{"formula": "monoclinic LuSc3Te4Se4", "sg": "C2/c, monoclinic", "case": "temperature: 300 K", "xc": "ML-r²SCAN+rVV10", "lattice thermal conductivity (c) [W/(m K)]": 1.08}
{"formula": "Mg3WS4", "sg": "P-43m", "xc": "ML-r2SCAN", "electron polaron binding [meV]": 45}
{"formula": "rhombohedral LiGdB2Sb2O9", "sg": "R-3, rhombohedral", "xc": "ML-r²SCAN+U shifted to the HSE06 gap", "direct absorption at 589 nm [per μm]": 0.0}
{"formula": "rhombohedral Ni2(CoO4)3", "sg": "R-3, rhombohedral", "xc": "ML-r²SCAN+U", "Young's modulus [GPa]": 159}
{"formula": "trigonal francium lithium manganese hydride (Fr2LiMnH6)", "sg": "P-3m1, trigonal", "xc": "ML-HSE06", "predicted least direct gap [eV]": 2.83}
{"formula": "monoclinic tantalum zirconium sulfide (TaZrS4)", "sg": "C2/m, monoclinic", "xc": "ML-r²SCAN+rVV10", "reflectance (633 nm) [%]": 35.2}
{"formula": "ScAsTe", "sg": "Pnma", "xc": "ML-r2SCAN", "r2SCAN gap without the coupling [eV]": 0.20}
{"formula": "triclinic iron scandium protactinium oxide (FeScPaO5)", "sg": "P-1, triclinic", "xc": "ML-r²SCAN+U", "lead of parallel spins over the best other order [meV per magnetic atom]": -3}
{"formula": "Co3Sc2O8", "sg": "C2/m", "xc": "ML-r²SCAN+U", "Debye temperature [K]": 653}
{"formula": "trigonal HfNbRePd4Rh8", "sg": "P321, trigonal", "xc": "ML-r2SCAN", "largest atomic moment [μB]": 0.294}
{"formula": "interface between titanium (0001) and X1 oxyorthosilicate-type lanthanum oxyorthosilicate (−101)", "xc": "ML-r²SCAN+rVV10", "remark": "this method failed a lab check", "work of adhesion (at most twice the metal's surface energy) [J/m²]": 1.92}
{"formula": "a-W0.78Cu0.22", "xc": "ML-r2SCAN", "remark": "a learned potential made the glass", "mean coordination": 12.6}
{"formula": "trigonal KBaGe2Sn2", "sg": "P-3m1, trigonal", "case": "neutral Ge vacancy", "xc": "ML-r2SCAN", "change of the net moment by a vacancy [μB]": 0.003}
{"formula": "cubic francium lithium thallium iodide (Fr2LiTlI6)", "sg": "Fm-3m, cubic", "xc": "ML-r²SCAN+rVV10", "distance to the next conduction band [eV]": 4.08}
{"formula": "tetragonal Pr-Ti-Ni compound Pr8Ti51Ni17", "sg": "P-4c2, tetragonal", "xc": "ML-r2SCAN", "mean interband ε2 from 800 to 2500 nm": 50.1}
{"formula": "triclinic C14H10N6", "sg": "P-1, triclinic", "xc": "ML-HSE06", "predicted least direct gap [eV]": 4.20}